Estimated by a model fitted to DFT

With estimated HSE, we obtain for As_i migration in garnet Y3Al5O12 (+3 charge state) a migration barrier of 1.14 eV.
Calculations on migration of the Ru_Si–V_Si pair in diamond-cubic Si (-1 charge state) with surrogate r²SCAN yield a migration barrier of 1.51 eV.
With ML-estimated r²SCAN, we obtain for Mn_i migration in zinc-blende CdTe (+2 charge state) a migration barrier of 0.6 eV.
With estimated r²SCAN, we obtain for N_i migration in polar orthorhombic HfO2 (-3 charge state) a migration barrier of 1.28 eV.
Calculations on Ni migration by the interstitial mechanism in ZnO (space group P63mc) (wurtzite, charge +1) with estimated r²SCAN yield a migration barrier of 0.46 eV.
Calculations on Sn_i migration in anatase TiO2 (neutral) with surrogate r²SCAN yield a migration barrier of 1.07 eV.
With ML-estimated r²SCAN, we obtain for migration of the Hf_Be–V_Be pair in wurtzite BeO (neutral) a migration barrier of 2.53 eV.
Calculations on S_i migration in zinc-blende AlAs (+2 charge state) with surrogate r²SCAN yield a migration barrier of 1.3 eV.
With estimated HSE, we obtain for Ta_i migration in ordered crystalline InGaZnO4 (+3 charge state) a migration barrier of 1.58 eV.
Calculations on S_i migration in zircon-type HfSiO4 (neutral) with estimated HSE yield a migration barrier of 0.58 eV.
Calculations on migration of the S_O–V_O pair in tetragonal SnO (neutral) with ML-r²SCAN yield a migration barrier of 2.05 eV.
Calculations on Ge_i migration in zinc-blende ZnS (neutral) with surrogate HSE yield a migration barrier of 0.8 eV.
With ML-estimated HSE, we obtain for P_i migration in hexagonal La2O3 (+1 charge state) a migration barrier of 1.19 eV.
With ML-estimated HSE, we obtain for Fe migration by the interstitial mechanism in Cu2O (space group Pn-3m) (cuprite, charge 0) a migration barrier of 0.55 eV.
With estimated r²SCAN, we obtain for Sn_i migration in orthorhombic YF3 (neutral) a migration barrier of 0.7 eV.
With ML-r²SCAN, we obtain for Co_i migration in 4H-SiC (+1 charge state) a migration barrier of 2.16 eV.
Calculations on Lu_i migration in corundum Al2O3 (+3 charge state) with ML-estimated HSE yield a migration barrier of 4.01 eV.
Calculations on Al_i migration in ordered zinc-blende SiGe (+3 charge state) with estimated r²SCAN yield a migration barrier of 0.86 eV.
Calculations on migration of the C_O–V_O pair in rutile GeO2 (neutral) with estimated r²SCAN yield a migration barrier of 2.87 eV.
With ML-predicted r²SCAN, we obtain for vanadium migration by the interstitial mechanism in BAs (space group F-43m) (zinc-blende, charge +1) a migration barrier of 2.46 eV.
With ML-r²SCAN, we obtain for H_i migration in β-Ga2O3 (-1 charge state) a migration barrier of 0.99 eV.
Calculations on migration of the Mo_Sn–V_Sn pair in rutile SnO2 (-2 charge state) with surrogate r²SCAN yield a migration barrier of 3.77 eV.
With ML-predicted r²SCAN, we obtain for migration of the Mo_Si–V_Si pair in fluorite-type CoSi2 a migration barrier of 2.15 eV.
Calculations on Cr_i migration in zinc-blende InP (+3 charge state) with ML-predicted r²SCAN yield a migration barrier of 1.51 eV.
Calculations on S migration by the interstitial mechanism in YOF (space group R-3m) (rhombohedral, charge -2) with ML-HSE yield a migration barrier of 1.56 eV.
With ML-r²SCAN, we obtain for B_i migration in ordered zinc-blende InGaAs2 (-1 charge state) a migration barrier of 0.98 eV.
Calculations on Ru_i migration in diamond-cubic Ge (+1 charge state) with ML-estimated r²SCAN yield a migration barrier of 0.55 eV.
With estimated HSE, we obtain for Co_i migration in bixbyite Y2O3 (+2 charge state) a migration barrier of 1.16 eV.
Calculations on migration of the Si_Ga–V_Ga pair in zinc-blende GaSb (-1 charge state) with ML-predicted r²SCAN yield a migration barrier of 1.69 eV.
With ML-predicted r²SCAN, we obtain for P migration by the interstitial mechanism in SiO2 (space group P3221) (α-quartz, charge 0) a migration barrier of 1.07 eV.
Calculations on Cr_i migration in rhombohedral LaAlO3 (+4 charge state) with estimated r²SCAN yield a migration barrier of 2.01 eV.
Calculations on diffusion of N-site Ag via N vacancies in rock-salt ZrN (space group Fm-3m) with surrogate r²SCAN yield a migration barrier of 3.88 eV.